Estimates for ideal, clean interfaces

crystal & theory & remark & work of separation [J/m²] \\
\hline
fcc gold (110)/perovskite Ti₃AlC (100) & ML-estimated r2SCAN+rVV10 & - & 3.2 \\
Fm-3m Rh2P(111) on Pbam Ru5Si3(100) & ML-estimated r2SCAN+rVV10 & - & 3.7 \\
cubic TaIr₃ (110)/cubic MgAu (110) & ML-estimated r2SCAN+rVV10 & - & 3.5 \\
L12 ThRh₃ (110)/α-Ge₃N₄ (101̄0) & ML-estimated r2SCAN+rVV10 & this method failed a lab check: work of separation & 3.5 \\
WC-type molybdenum phosphide (0001)/cubic scandium trialuminide (111) & ML-estimated r2SCAN+rVV10 & - & 4.2 \\
Pm-3m NdCd(110) on Pbcm PbO(100) & ML-estimated r2SCAN+rVV10 & this method failed a lab check: work of separation & 0.8 \\
Pt(001) on LiGaO2(010) (β-NaFeO2 structure) & ML-estimated r2SCAN+rVV10 & this method failed a lab check: a work of adhesion's change between two substrates & 1.7 \\
CsCl-type PrHg (110)/hexagonal tantalum disilicide (101̄0) & ML-estimated r2SCAN+rVV10 & - & 2.5 \\
CuAu(101) on RuO2(100) (rutile structure) & ML-estimated r2SCAN+rVV10 & this method has passed no lab check, and failed one on pairs that react & 1.4 \\
C2/m Ni3Sn4(100) on P63/mcm Nb5N6(10-10) & ML-estimated r2SCAN+rVV10 & - & 2.9 \\
B2 TiRe (111)/cubic Ni₃Ge (111) & ML-estimated r2SCAN+rVV10 & - & 4.2 \\
orthorhombic zirconium monosilicide (111)/hexagonal hafnium diboride (101̄1) & ML-estimated r2SCAN+rVV10 & - & 3.3 \\
tetragonal titanium aluminide (001)/tetragonal tungsten monoboride (112) & ML-estimated r2SCAN+rVV10 & - & 5.3 \\
Fm-3m K2SnCl6(100) on I-42d CuBS2(101) & ML-estimated r2SCAN+rVV10 & - & 0.4 \\
cubic LuRh₂ (111)/WC-type zirconium monotelluride (101̄0) & ML-estimated r2SCAN+rVV10 & - & 1.8 \\
rhombohedral molybdenum disulfide (0001)/rhombohedral GST124 (0001) & ML-estimated r2SCAN+rVV10 & - & 0.3 \\